Properties predicted by machine learning for real and hypothetical materials

orthorhombic Ta2Mn2Fe4WO15 in C222_1, no. 20 was studied in ML-r2SCAN meta-GGA, where its formation energy per atom equals -2.20 eV atom⁻¹. Within ML-r2SCAN meta-GGA, orthorhombic Sc6CdHg2W3C6 in Immm, no. 71 is found to have a formation energy per atom of -0.54 eV atom⁻¹. Within ML-r2SCAN meta-GGA, tetragonal Cr8AlSn15 in P4mm, no. 99 is found to have a formation energy per atom of 0.11 eV atom⁻¹. rhombohedral Cs6Be4O(CO3)6 in R-3, no. 148 was studied in ML-r2SCAN meta-GGA, where its formation energy per atom equals -2.07 eV atom⁻¹. tetragonal Ni5Ca3Ag2 in P4/mbm, no. 127 was studied in ML-r2SCAN meta-GGA, where its formation energy per atom equals -0.08 eV atom⁻¹. Within ML-r2SCAN meta-GGA, NdNi6Ge4 in P-6m2 is found to have a formation energy per atom of -0.45 eV atom⁻¹. trigonal BaThAg8Ge12 in P-3m1, no. 164 was studied in ML-r2SCAN meta-GGA, where its formation energy per atom equals -0.05 eV atom⁻¹. monoclinic SrZnSe2 in C2/m, no. 12 was studied in ML-r2SCAN meta-GGA, where its formation energy per atom equals -1.50 eV atom⁻¹. monoclinic ZrHf2O6 in C2/c, no. 15 was studied in ML-HSE06 hybrid DFT, where its formation energy per atom equals -3.61 eV atom⁻¹. orthorhombic Mg3TiN3H in Cmcm, no. 63 was studied in ML-r2SCAN+rVV10, where its formation energy per atom equals -1.12 eV atom⁻¹. orthorhombic NaZrNi in Cmcm, no. 63 was studied in ML-r2SCAN meta-GGA, where its formation energy per atom equals -0.11 eV atom⁻¹. monoclinic Ge7N in C2/m, no. 12 was studied in ML-r2SCAN meta-GGA, where its formation energy per atom equals 0.06 eV atom⁻¹.